Approximate values from a learned model for possibly hypothetical materials (not simulated directly).

Within ML-r²SCAN, Pd2TiSb (P4/mmm) is found to have an ε2^inter(1.25 eV) of 26.3.